ML estimates for possibly hypothetical materials:

[ML-r2SCAN+rVV10] amorphous Te0.74Si0.13Ga0.13Ox (remark: a learned potential made the glass): Young's modulus (Y) = 48.8 GPa
[ML-r2SCAN+rVV10] amorphous C0.5H0.38Ta0.12 (mass density 2.076 g cm⁻³) (remark: a learned potential made the glass): Young's modulus (Y) = 166 GPa
[ML-r2SCAN+rVV10] amorphous B0.75Ca0.25Ox (remark: a learned potential made the glass): Young's modulus (Y) = 57 GPa
[ML-r2SCAN+rVV10] amorphous Si93Ba7 oxynitride with 92% N (remark: a learned potential made the glass): Young's modulus (Y) = 206 GPa
[ML-r2SCAN+rVV10] amorphous Ta0.67Al0.24Zr0.09Ox (remark: a learned potential made the glass): Young's modulus (Y) = 99 GPa
[ML-r2SCAN] amorphous Co0.64B0.14Ti0.11Ta0.11 (remark: a learned potential made the glass; the modulus is about 15% above a fully relaxed glass's): Young's modulus (Y) = 172 GPa
[ML-r2SCAN+rVV10] amorphous silicon strontium oxynitride (Si0.63Sr0.37O0.815N0.543) (remark: a learned potential made the glass): Young's modulus (Y) = 91 GPa
[ML-r2SCAN+rVV10] amorphous Te0.5Se0.29Nb0.21 (remark: a learned potential made the glass): Young's modulus (Y) = 24.1 GPa
[ML-r2SCAN+rVV10] amorphous C0.5H0.29Si0.11O0.1 (mass density 2.367 g cm⁻³) (remark: a learned potential made the glass): Young's modulus (Y) = 173 GPa
[ML-r2SCAN+rVV10] amorphous phosphorus silicon oxynitride (P0.61Si0.39O1.537N0.512) (remark: a learned potential made the glass): Young's modulus (Y) = 85 GPa
[ML-r2SCAN+rVV10] amorphous Sc0.44Ti0.29La0.27Ox (remark: a learned potential made the glass): Young's modulus (Y) = 112 GPa
[ML-r2SCAN+rVV10] amorphous C55Mg37O8 at 2.287 g/cm³ (remark: a learned potential made the glass): Young's modulus (Y) = 139 GPa
[ML-r2SCAN] amorphous Zr65Ru22Si9B4 (remark: a learned potential made the glass; the modulus is about 15% above a fully relaxed glass's): Young's modulus (Y) = 95 GPa
[ML-r2SCAN] amorphous Al0.37Fe0.35Ta0.24B0.04 (remark: a learned potential made the glass; the modulus is about 15% above a fully relaxed glass's): Young's modulus (Y) = 142 GPa
[ML-r2SCAN] amorphous Ti0.35Hf0.35Y0.3 (remark: a learned potential made the glass; the modulus is about 15% above a fully relaxed glass's): Young's modulus (Y) = 59 GPa
[ML-r2SCAN+rVV10] amorphous Si50Zr26Nb24 oxide (remark: a learned potential made the glass): Young's modulus (Y) = 71 GPa
[ML-r2SCAN+rVV10] amorphous Se0.91Sn0.09 (remark: a learned potential made the glass): Young's modulus (Y) = 12.7 GPa
[ML-r2SCAN+rVV10] amorphous Si64B24Ca7Bi5 oxide (remark: a learned potential made the glass): Young's modulus (Y) = 50.1 GPa
[ML-r2SCAN+rVV10] amorphous Se0.86Ga0.14 (remark: a learned potential made the glass): Young's modulus (Y) = 16.0 GPa
[ML-r2SCAN+rVV10] amorphous boron oxynitride (BO0.383N0.744) (remark: a learned potential made the glass): Young's modulus (Y) = 118 GPa
[ML-r2SCAN+rVV10] amorphous S0.34Ge0.28As0.27Si0.11 (remark: a learned potential made the glass): Young's modulus (Y) = 33.0 GPa
[ML-r2SCAN+rVV10] amorphous tellurium boron aluminum oxynitride (Te0.66B0.26Al0.08O0.515N0.877) (remark: a learned potential made the glass): Young's modulus (Y) = 47.8 GPa
[ML-r2SCAN+rVV10] amorphous Zr0.76Na0.16Si0.08Ox (remark: a learned potential made the glass): Young's modulus (Y) = 115 GPa
[ML-r2SCAN] amorphous Mo0.45Al0.4Ni0.15 (remark: a learned potential made the glass; the modulus is about 15% above a fully relaxed glass's): Young's modulus (Y) = 161 GPa